These calculated values have been blurred a little, so none is exact

approximate HSE06 run on 4H-SiC (P63mc), O on C's site next to a vacancy of Si (remark: v_Si can rearrange into a lower defect) finished: binding energy (positive if they attract) (O_C(+1) + v_Si(-1) → O_C–v_Si(0)) = 4.47 eV
approximate HSE06 run on m-zirconium(IV) oxide, (Ta_Zr + Sc_Zr) complex (remark: the host may rearrange around Sc_Zr(+1)) finished: binding energy (positive if they attract) (Sc_Zr(+1) + Ta_Zr(+1) → Sc_Zr–Ta_Zr(+2)) = -0.12 eV
approximate HSE06 run on zincblende SiGe, (C_Si + B_Si) complex, ordered alloy (remark: B_Si–C_Si(-1) can rearrange into a lower defect; B_Si(-1) can rearrange into a lower defect; C_Si(0) can rearrange into a lower defect) finished: binding energy (positive if they attract) (between neutral defects) = -0.31 eV
approximate HSE06 run on low quartz (silicon(IV) oxide), (P_Si + As_Si) complex finished: binding energy (positive if they attract) (As_Si(+1) + P_Si(+1) → As_Si–P_Si(+2)) = -0.98 eV
approximate HSE06 run on baddeleyite-type hafnium(IV) oxide, (C_O + Ba_Hf) complex (remark: the host may rearrange around Ba_Hf–C_O(+6); Ba_Hf–C_O(+6) may not be converged; the host may rearrange around Ba_Hf(0); the host may rearrange around C_O(+6); C_O(+6) may not be converged) finished: binding energy (positive if they attract) (Ba_Hf(0) + C_O(+6) → Ba_Hf–C_O(+6)) = 1.95 eV
approximate HSE06 run on h-boron nitride, (Mg_B + Al_B) complex (remark: Al_B–Mg_B(0) has rearranged away from the named sites) finished: binding energy (positive if they attract) (Al_B(0) + Mg_B(0) → Al_B–Mg_B(0)) = 0.5 eV
approximate HSE06 run on wurtzite GaN (P63mc), Sc on Ga's site next to Si on Ga's site finished: binding energy (positive if they attract) (between neutral defects) = -0.22 eV
approximate HSE06 run on elemental silicon, (Zn_Si + Ga_Si) complex finished: binding energy (positive if they attract) (Fermi level at the conduction band's bottom) = -0.49 eV
approximate HSE06 run on wurtzite AlN (P63mc), Li on Al's site next to Sc on Al's site finished: binding energy (positive if they attract) (between neutral defects) = 0.36 eV
approximate HSE06 run on germanium, (C_Ge + C_Ge) complex finished: binding energy (positive if they attract) (between neutral defects) = -0.75 eV
approximate HSE06 run on zinc-blende ZnSe (F-43m), N on Se's site next to N on Se's site finished: binding energy (positive if they attract) (N_Se(-1) + N_Se(-1) → N_Se–N_Se(-2)) = -0.39 eV
approximate HSE06 run on alpha-aluminum(III) oxide, (V_Al + C_Al) complex (remark: v_Al can rearrange into a lower defect) finished: binding energy (positive if they attract) (C_Al(+1) + v_Al(-3) → C_Al–v_Al(-2)) = 2.18 eV
approximate HSE06 run on carbon (#227), (Be_C + B_C) complex finished: binding energy (positive if they attract) (B_C(-1) + Be_C(+1) → B_C–Be_C(0)) = 1.45 eV
approximate HSE06 run on zinc-blende GaAs (F-43m), Si on Ga's site next to Te on As's site finished: binding energy (positive if they attract) (Si_Ga(+1) + Te_As(+1) → Si_Ga–Te_As(+2)) = 0.08 eV
approximate HSE06 run on CuAu-type InGaAs2, (Zn_Ga + Si_In) complex, ordered alloy finished: binding energy (positive if they attract) (Si_In(+1) + Zn_Ga(-1) → Si_In–Zn_Ga(0)) = 0.08 eV
approximate HSE06 run on cubic scandium sesquioxide, (H_i + Si_Sc) complex finished: binding energy (positive if they attract) (Si_Sc(-1) + H_i(-1) → Si_Sc–H_i(-2)) = -0.32 eV
approximate HSE06 run on indium monophosphide, (Zn_In + Be_In) complex (remark: the host may rearrange around Be_In–Zn_In(0)) finished: binding energy (positive if they attract) (Be_In(-1) + Zn_In(-1) + 2 h⁺ → Be_In–Zn_In(0)) = 0.7 eV
approximate HSE06 run on hafnium zirconate (#7), (W_Hf + Al_Hf) complex, ordered alloy finished: binding energy (positive if they attract) (Al_Hf(-1) + W_Hf(0) → Al_Hf–W_Hf(-1)) = -0.04 eV
approximate HSE06 run on red copper oxide (#224), (H_i + V_O) complex (remark: the atom fills the vacancy) finished: binding energy (positive if they attract) (Fermi level at mid-gap) = 0.69 eV
approximate HSE06 run on beta-trisilicon tetranitride, (V_N + Ti_Si) complex finished: binding energy (positive if they attract) (between neutral defects) = 1.64 eV
approximate HSE06 run on tetragonal strontium titanium trioxide (#140), (V_O + F_O) complex (remark: sensitive to the host's soft mode; the perfect host can distort, which the reference lacks) finished: binding energy (positive if they attract) (between neutral defects) = -0.36 eV
approximate HSE06 run on beta-gallium sesquioxide, (Si_Ga + C_O) complex finished: binding energy (positive if they attract) (C_O(-1) + Si_Ga(+1) → C_O–Si_Ga(0)) = 0.4 eV
approximate HSE06 run on cadmium(II) telluride, (V_Te + Na_Cd) complex finished: binding energy (positive if they attract) (Na_Cd(-1) + v_Te(0) → Na_Cd–v_Te(-1)) = 0.91 eV